Values estimated by a neural network (not first-principles results).

When Cu(001) on LaGaO3(010) (orthorhombic perovskite structure) is calculated with ML-r²SCAN+rVV10 with HSE06 band edges, the Schottky barrier to the conduction band is 2.84 eV.